# Learned estimates of DFT results for materials that may not exist (not calculations)

pyrite-type PtAs₂, selenium dopant on an arsenic site (SeAs); ML-hybrid DFT (HSE06) (remark: further charges may be stable); ε(+1/0) − Ev: 0.57 eV
Ba2SmMgN3 in Pnma, Zr on Sm's site; ML-DD-RSH-CAM (remark: further charges may be stable; 4f levels left out); ε(+1/0) − Ev: 2.12 eV
CuNiSbS₃ in P2₁2₁2₁, #19, copper-on-nickel antisite (CuNi); ML-hybrid DFT (HSE06) (remark: further charges may be stable); ε(+1/0) − Ev: 0.33 eV
CsAs₂Se₃ in Pnma, #62, bromine dopant on a selenium site (BrSe); ML-r²SCAN+rVV10 with HSE06 band edges (remark: further charges may be stable); ε(+1/0) − Ev: 1.25 eV
AgSbF4 in I4/mcm, Sb on Ag's site; ML-hybrid DFT (HSE06) (remark: further charges may be stable); ε(+1/0) − Ev: 2.39 eV
LaO(NO₃) in R32, #155, chlorine dopant on an oxygen site (ClO); ML-hybrid DFT (HSE06) (remark: further charges may be stable); ε(+1/0) − Ev: 1.68 eV
ScIn₃C₃ in P6₃/mmc, #194, indium-on-carbon antisite (InC); ML-hybrid DFT (HSE06) (remark: further charges may be stable); ε(+1/0) − Ev: 0.53 eV
SiOS in Pbcn, #60, nitrogen dopant on a silicon site (NSi); ML-r²SCAN+rVV10 with HSE06 band edges (remark: further charges may be stable); ε(+1/0) − Ev: 1.49 eV
Y3Au3Bi4 in I-43d, interstitial H; ML-r²SCAN+rVV10 with HSE06 band edges (remark: further charges may be stable); ε(+1/0) − Ev: 0.69 eV
ordered Ga₀.₅Al₀.₅As in Pca2₁, #29, aluminum-on-gallium antisite (AlGa); ML-hybrid DFT (HSE06) (remark: further charges may be stable); ε(+1/0) − Ev: 0.01 eV
LiNb3O8 in Ibam, interstitial H; ML-hybrid DFT (HSE06) (remark: further charges may be stable); ε(+1/0) − Ev: 3.82 eV
ordered Sn₀.₈₇₅Ge₀.₁₂₅O₂ in Immm, #71, hydrogen at an interstitial site (Hᵢ); ML-r²SCAN with HSE06 band edges (remark: further charges may be stable); ε(+1/0) − Ev: 2.81 eV
ErOCl in R-3m, O vacancy; ML-r²SCAN with HSE06 band edges (remark: further charges may be stable; 4f levels left out); ε(+1/0) − Ev: 3.98 eV
ordered WSe₀.₅S₁.₅ in Pm, #6, bromine dopant on a selenium site (BrSe); ML-DD-RSH-CAM (remark: further charges may be stable); ε(+1/0) − Ev: 1.25 eV
La₃AgSiS₇ in P6₃, #173, sulfur-on-silicon antisite (SSi); ML-hybrid DFT (HSE06) (remark: further charges may be stable); ε(+1/0) − Ev: 1.05 eV
Mg₂P₂Se₆ in R3̄, #148, fluorine dopant on a selenium site (FSe); ML-r²SCAN+rVV10 with HSE06 band edges (remark: further charges may be stable); ε(+1/0) − Ev: 0.63 eV
BeGeO₂ in Pna2₁, #33, oxygen-on-beryllium antisite (OBe); ML-r²SCAN with HSE06 band edges (remark: further charges may be stable); ε(+1/0) − Ev: 0.62 eV
InGa₂N₃ in Cmc2₁, #36, germanium dopant on an indium site (GeIn); ML-r²SCAN with HSE06 band edges (remark: further charges may be stable); ε(+1/0) − Ev: 2.19 eV
CdGeP₂ in I4̄2d, #122, germanium-on-cadmium antisite (GeCd); ML-r²SCAN with HSE06 band edges (remark: further charges may be stable); ε(+1/0) − Ev: 0.99 eV
LiAgSiS₃ in Cc, #9, silicon-on-lithium antisite (SiLi); ML-r²SCAN+rVV10 with HSE06 band edges (remark: further charges may be stable); ε(+1/0) − Ev: 2.05 eV
LiTlO₂ in P2₁/c, #14, lithium interstitial (Liᵢ); ML-hybrid DFT (HSE06) (remark: further charges may be stable); ε(+1/0) − Ev: 1.79 eV
MgSeO₄ in Cmcm, #63, hydrogen at an interstitial site (Hᵢ); ML-r²SCAN with HSE06 band edges (remark: further charges may be stable); ε(+1/0) − Ev: 3.56 eV
Cd₂SiS₄ in I4̄, #82, sulfur-on-silicon antisite (SSi); ML-hybrid DFT (HSE06) (remark: further charges may be stable); ε(+1/0) − Ev: 1.29 eV
Ag₃NbSe₂S₂ in Cmm2, #35, hydrogen at an interstitial site (Hᵢ); ML-r²SCAN+rVV10 with HSE06 band edges (remark: further charges may be stable); ε(+1/0) − Ev: 0.99 eV
HgZn₂Se₃ in Cc, #9, zinc interstitial (Znᵢ); ML-hybrid DFT (HSE06) (remark: further charges may be stable); ε(+1/0) − Ev: 1.43 eV
Ba₃Sn₂ in P4₃2₁2, #96, vanadium dopant on a tin site; ML-r²SCAN with HSE06 band edges (remark: further charges may be stable); ε(+1/0) − Ev: 0.27 eV
Ca(SCN)₂ in C2/c, #15, gold dopant on a sulfur site (AuS); ML-r²SCAN with HSE06 band edges (remark: further charges may be stable); ε(+1/0) − Ev: 1.35 eV
CsHfF₅ in Cmce, #64, fluorine vacancy (VF); ML-hybrid DFT (HSE06) (remark: further charges may be stable); ε(+1/0) − Ev: 7.68 eV
CoSiO3 in C2/c, Si on Co's site; ML-r²SCAN with HSE06 band edges (remark: further charges may be stable); ε(+1/0) − Ev: 2.83 eV
NaDySe₂ in R3̄m, #166, strontium dopant on a sodium site (SrNa); ML-r²SCAN+rVV10 with HSE06 band edges (remark: further charges may be stable; 4f levels left out); ε(+1/0) − Ev: 2.58 eV
Ruddlesden–Popper Ba₃Zr₂O₇, fluorine dopant on an oxygen site (FO); ML-hybrid DFT (HSE06) (remark: further charges may be stable); ε(+1/0) − Ev: 4.74 eV
ZrB₆Pb₃Se₁₄ in Cmm2, #35, selenium interstitial (Seᵢ); ML-hybrid DFT (HSE06) (remark: further charges may be stable); ε(+1/0) − Ev: 0.46 eV